Estimates, from a fitted model

compound | ML-estimated Debye temperature θ_D [kelvin]
Sn2Mo | 307
cubic Ta0.9Zr0.1 (Im-3m, cubic) | 251
TiNb6Zn2Sn6O25 | 356
Bi14AuS2 | 119
La3ZrAs5 | 272
Nd3Co2O2N3 | 352
HfBe4Mo | 515
hexagonal Cd0.87Mg0.13 (P63/mmc, hexagonal) | 187
PrInRh | 211
Mn2PdSi | 353
YbMo6Sn6 | 339
Cr0.63Au0.37 | 287
ZrCo0.5Ni0.5Sb | 377
Ni6Hf6N | 295
CuP4Pt3 | 295
TaVNbMo | 295
LaMg4As12 | 283
AlSeO3F | 446
Rb2Pd3S4 | 165
Pr2Ni7B3 | 393
PPtAl | 323
Pd0.2Ir0.8 | 381
ScGa2Pd3 | 293
TaIrSb | 242
tetragonal Ge1.72LaNi2P0.28 (I4/mmm, tetragonal) | 322
ScF | 472
CrCdSe2 | 193
La0.85Ti0.15 | 148
CaLaNiN4 | 400
Pb0.13Sn0.87Se0.3Te0.7 | 195
Ba2Rh2Fe(SeO)2 | 222
AlTe8Pt8 | 185